crystal	functional	remark	result
amorphous Nb52Hf48 oxide	ML-r2SCAN+rVV10	a learned potential made the glass	elastic modulus (E) 101 GPa
amorphous silicon hafnium oxynitride (Si0.82Hf0.18O1.742N0.172)	ML-DFT-r2SCAN	a learned potential made the glass	formation energy per atom (ΔEf) -2.76 eV atom⁻¹
SrTiO3–La0.5Y0.5ScO3 heterointerface, coherently strained to (001)-oriented SrTiO3	an ML model of a dielectric-dependent hybrid + SOC	this method failed a lab check	conduction band offset of La0.5Y0.5ScO3 with respect to SrTiO3 2.69 eV
cubic YSb(100)/monoclinic TaON(100) stack	ML-r2SCAN+rVV10	this method failed a lab check	work of separation 1.07 J/m²